Estimated by a model fitted to DFT

| compound | symmetry | system | method | result |
|---|---|---|---|---|
| cubic Y2O3 | Ia-3 | Mg on Y's site next to interstitial H | ML-estimated hybrid DFT (HSE06) | binding energy (energy cost of separating the pair) for Mg<sub>Y</sub>′ + H<sub>i</sub>′ -> (Mg<sub>Y</sub>-H<sub>i</sub>)′′ -0.27 eV |
| c-Si | - | complex of a substitutional silver atom and a substitutional tellurium atom | estimated hybrid DFT (HSE06) | binding energy (energy cost of separating the pair) for neutral pair from neutral constituents 2.28 eV |
| baddeleyite (O<sub>2</sub>Zr) | - | complex of yttrium incorporated on the zirconium sublattice and a native oxygen interstitial | ML-hybrid DFT (HSE06) | binding energy (energy cost of separating the pair) for Y<sub>Zr</sub><sup>×</sup> + O<sub>i</sub><sup>••</sup> -> (Y<sub>Zr</sub>-O<sub>i</sub>)<sup>••</sup> 0.77 eV |
| zinc-blende GaSb | F-43m | Ga on Sb's site next to N on Sb's site | ML-hybrid DFT (HSE06) | binding energy (energy cost of separating the pair) for p-type limit, E<sub>F</sub> = E<sub>v</sub> 0.24 eV |
| sapphire (Al<sub>2</sub>O<sub>3</sub>) | - | complex of an interstitial copper atom and an interstitial copper atom | estimated hybrid DFT (HSE06) | binding energy (energy cost of separating the pair) for Cu<sub>i</sub><sup>••</sup> + Cu<sub>i</sub><sup>•••</sup> -> (Cu<sub>i</sub>-Cu<sub>i</sub>)<sup>•••••</sup> -1.57 eV |
| diamond-cubic Ge | - | complex of an interstitial copper atom and an interstitial potassium atom | estimated hybrid DFT (HSE06) | binding energy (energy cost of separating the pair) for p-type limit, E<sub>F</sub> = E<sub>v</sub> -0.12 eV |
| anatase (O<sub>2</sub>Ti) | - | complex of calcium incorporated on the titanium sublattice and molybdenum incorporated on the titanium sublattice | estimated hybrid DFT (HSE06) | binding energy (energy cost of separating the pair) for Ca<sub>Ti</sub>′′ + Mo<sub>Ti</sub><sup>•</sup> -> (Ca<sub>Ti</sub>-Mo<sub>Ti</sub>)′ 0.24 eV |
| rhombohedral AlLaO<sub>3</sub> | R-3c | complex of carbon incorporated on the oxygen sublattice and an interstitial nickel atom | ML-predicted hybrid DFT (HSE06) | binding energy (energy cost of separating the pair) for C<sub>O</sub><sup>×</sup> + Ni<sub>i</sub><sup>•</sup> -> (C<sub>O</sub>-Ni<sub>i</sub>)<sup>•</sup> 1.35 eV |
| zincite (OZn) | - | complex of arsenic incorporated on the zinc sublattice and beryllium incorporated on the zinc sublattice | estimated hybrid DFT (HSE06) | binding energy (energy cost of separating the pair) for n-type limit, E<sub>F</sub> = E<sub>c</sub> 0.22 eV |
| bixbyite In2O3 | Ia-3 | C on In's site next to Ga on In's site | ML-hybrid DFT (HSE06) | binding energy (energy cost of separating the pair) for E<sub>F</sub> = E<sub>v</sub> + E<sub>g</sub>/2 0.33 eV |
| zincblende SeZn | - | complex of nickel incorporated on the zinc sublattice and an interstitial oxygen atom | ML-hybrid DFT (HSE06) | binding energy (energy cost of separating the pair) for Ni<sub>Zn</sub><sup>×</sup> + O<sub>i</sub><sup>×</sup> -> (Ni<sub>Zn</sub>-O<sub>i</sub>)<sup>×</sup> 0.26 eV |
| zincblende AsGa | F-43m | complex of phosphorus incorporated on the arsenic sublattice and zinc incorporated on the gallium sublattice | ML-hybrid DFT (HSE06) | binding energy (energy cost of separating the pair) for P<sub>As</sub><sup>×</sup> + Zn<sub>Ga</sub>′ -> (P<sub>As</sub>-Zn<sub>Ga</sub>)′ 0.06 eV |
| C | Fd-3m | B on C's site next to Sc on C's site | ML-predicted hybrid DFT (HSE06) | binding energy (energy cost of separating the pair) for neutral pair from neutral constituents 2.81 eV |
| zincblende SZn | F-43m | complex of lutetium incorporated on the zinc sublattice and magnesium incorporated on the zinc sublattice | surrogate hybrid DFT (HSE06) | binding energy (energy cost of separating the pair) for neutral pair from neutral constituents 0.07 eV |
| HfZrO4 | Pc | As on Hf's site next to interstitial K, an ordered alloy | ML-predicted hybrid DFT (HSE06) | binding energy (energy cost of separating the pair) for As<sub>Hf</sub>′′′ + K<sub>i</sub><sup>•</sup> -> (As<sub>Hf</sub>-K<sub>i</sub>)′′ 1.22 eV |
| wurtzite AlN | P6<sub>3</sub>mc | complex of beryllium incorporated on the aluminum sublattice and an interstitial beryllium atom | ML-predicted hybrid DFT (HSE06) | binding energy (energy cost of separating the pair) for Be<sub>Al</sub>′ + Be<sub>i</sub><sup>×</sup> -> (Be<sub>Al</sub>-Be<sub>i</sub>)′ 0.51 eV |
| HfO<sub>2</sub> | Pca2<sub>1</sub> | complex of beryllium incorporated on the hafnium sublattice and tungsten incorporated on the hafnium sublattice | ML-hybrid DFT (HSE06) | binding energy (energy cost of separating the pair) for Be<sub>Hf</sub>′′ + W<sub>Hf</sub><sup>••</sup> -> (Be<sub>Hf</sub>-W<sub>Hf</sub>)<sup>×</sup> 1.25 eV |
| h-BN | P63/mmc | B on N's site next to Y on B's site | estimated hybrid DFT (HSE06) | binding energy (energy cost of separating the pair) for neutral pair from neutral constituents 0.98 eV |
| wurtzite GaN | P63mc | Sn on Ga's site next to interstitial O | surrogate hybrid DFT (HSE06) | binding energy (energy cost of separating the pair) for Sn<sub>Ga</sub><sup>•</sup> + O<sub>i</sub><sup>×</sup> -> (Sn<sub>Ga</sub>-O<sub>i</sub>)<sup>•</sup> -0.04 eV |
| hafnon (HfO<sub>4</sub>Si) | - | complex of an interstitial beryllium atom and an interstitial hydrogen atom | ML-predicted hybrid DFT (HSE06) | binding energy (energy cost of separating the pair) for Be<sub>i</sub><sup>×</sup> + H<sub>i</sub>′ -> (Be<sub>i</sub>-H<sub>i</sub>)′ 0.54 eV |
| bromellite (BeO) | - | complex of carbon incorporated on the oxygen sublattice and hafnium incorporated on the beryllium sublattice | ML-predicted hybrid DFT (HSE06) | binding energy (energy cost of separating the pair) for neutral pair from neutral constituents 8.68 eV |
| beta-Si3N4 | P63/m | As on Si's site next to Ge on Si's site | ML-hybrid DFT (HSE06) | binding energy (energy cost of separating the pair) for As<sub>Si</sub>′ + Ge<sub>Si</sub><sup>×</sup> -> (As<sub>Si</sub>-Ge<sub>Si</sub>)′ 0.08 eV |
| MgO | Fm-3m | complex of carbon incorporated on the magnesium sublattice and strontium incorporated on the magnesium sublattice | ML-estimated hybrid DFT (HSE06) | binding energy (energy cost of separating the pair) for C<sub>Mg</sub>′′′ + Sr<sub>Mg</sub><sup>×</sup> -> (C<sub>Mg</sub>-Sr<sub>Mg</sub>)′′′ 1 eV |
| 2H-MoS<sub>2</sub> | P6<sub>3</sub>/mmc | complex of aluminum incorporated on the molybdenum sublattice and an interstitial potassium atom | ML-hybrid DFT (HSE06) | binding energy (energy cost of separating the pair) for neutral pair from neutral constituents 2.08 eV |